compound; method; remark; work of separation [J/m²]
CuPd(110) on top of TiSi2(111) (C54 type); ML-r2SCAN+rVV10; this method failed a lab check; 3.4
Tl(0001) on top of X2 oxyorthosilicate-type Y2SiO5(001); ML-r2SCAN+rVV10; this method failed a lab check; 0.6
CoAl(110) on N-ended TaN(10−12) (tungsten carbide structure); ML-r2SCAN+rVV10; this method failed a lab check; 2.5
Mo(110) on top of rock salt-type ZrN(110); ML-r2SCAN+rVV10; this method failed a lab check; 3.9
Ag(001) on top of MnP-type NiSi(210); ML-r2SCAN+rVV10; this method failed a lab check; 2.2
Ag(111) on top of rock salt-type NbN(110); ML-r2SCAN+rVV10; this method failed a lab check; 2.1
TiAl(101) on top of Ta-terminated 211 MAX-type Ta2AlC(0001); ML-r2SCAN+rVV10; this method failed a lab check; 4.5
Cu(001) on top of scheelite-type SrMoO4(112); ML-r2SCAN+rVV10; this method failed a lab check; 0.8